Surrogate-model predictions

With surrogate r²SCAN+rVV10, we obtain for the cubic TaN (100)/cubic ScPt (111) interface a work of separation per unit area of 2.12 J/m².
With surrogate r²SCAN+rVV10, we obtain for the cubic InTe (100)/cubic RbBr (100) interface (remark: this method failed a lab check: work of separation) a work of separation per unit area of 0.23 J/m².
With surrogate r²SCAN+rVV10, we obtain for the cubic Cu<sub>3</sub>Au (111)/hexagonal ZrB<sub>2</sub> (10-11) interface a work of separation per unit area of 3.17 J/m².
With surrogate r²SCAN+rVV10, we obtain for the cubic NbN (100)/tetragonal HfSiS (001) interface a work of separation per unit area of 1.1 J/m².
With surrogate r²SCAN+rVV10, we obtain for the hexagonal Zr (10-10)/rhombohedral GaGeTe (0001) interface (remark: this method failed a lab check: work of separation) a work of separation per unit area of 1.74 J/m².
Calculations on P63/mcm Hf5Ge3(10-10) on P-3m1 SnS2(0001) with surrogate r²SCAN+rVV10 (remark: this method failed a lab check: work of separation) yield a work of separation per unit area of 3.54 J/m².
With surrogate r²SCAN+rVV10, we obtain for P6/mmm CoSn(10-10) on P63/mcm Nb5N6(10-10) a work of separation per unit area of 3.13 J/m².
With surrogate r²SCAN+rVV10, we obtain for the Sr-terminated SrSnO<sub>3</sub> (010) (orthorhombic perovskite type)–Al (111) interface (remark: this method failed a lab check: a work of adhesion's change between two substrates) an interface separation energy of 1.28 J/m².
Calculations on the cubic HoTl (100)/cubic NdPt<sub>2</sub> (100) interface with surrogate r²SCAN+rVV10 yield a work of separation per unit area of 3.64 J/m².
With surrogate r²SCAN+rVV10, we obtain for I4/mmm NbPd3(101) on Cmcm ScGe(111) a work of separation per unit area of 2.99 J/m².
Calculations on the cubic Cu (111)/trigonal Ti<sub>6</sub>O (0001) interface with surrogate r²SCAN+rVV10 yield a work of separation per unit area of 4.08 J/m².
Calculations on the cubic Pb (111)/TiSi<sub>2</sub> (021) (Cmcm) interface with surrogate r²SCAN+rVV10 yield a work of separation per unit area of 1.36 J/m².
Calculations on the orthorhombic TaIrTe<sub>4</sub> (001)/orthorhombic Pt<sub>3</sub>Ge<sub>2</sub> (001) interface with surrogate r²SCAN+rVV10 yield a work of separation per unit area of 0.62 J/m².
Calculations on the cubic TbHg (100)/orthorhombic SiSe<sub>2</sub> (010) interface with surrogate r²SCAN+rVV10 (remark: this method failed a lab check: work of separation) yield a work of separation per unit area of 2.41 J/m².
Calculations on Fd-3m YPt2(110) on R3m MoS2(0001) with surrogate r²SCAN+rVV10 (remark: this method failed a lab check: work of separation) yield a work of separation per unit area of 1.43 J/m².
Calculations on the tetragonal Zr<sub>2</sub>Ni (110)/hexagonal ZrB<sub>2</sub> (10-11) interface with surrogate r²SCAN+rVV10 yield a work of separation per unit area of 4.02 J/m².